Surrogate-model predictions

ML-r²SCAN gives W<sub>i</sub> diffusion in zinc-blende ZnSe (2+ charge state) a migration barrier of 1.09 eV.

ML-predicted HSE06 gives a pair made of iron in an interstitial position and a substitutional sulfur dopant in silicon-I an E<sub>bind</sub> for S<sub>Si</sub> (q = 0) + Fe<sub>i</sub> (q = 0) → (S<sub>Si</sub>-Fe<sub>i</sub>) (q = 0) (positive if bound) of 0.96 eV.

ML-estimated HSE06 gives Na on Hf's site next to Si on O's site in monoclinic HfO2 (P21/c) (remark: shallow levels aren't counted) a (4−/5−) thermodynamic transition level below the conduction band edge of 1.19 eV.

ML-predicted HSE06 predicts that a pair made of the carbon self-interstitial and iodine substituting for silicon in 4H-silicon carbide has an E<sub>bind</sub> for Fermi energy at the valence band edge (positive if bound) of -2.17 eV.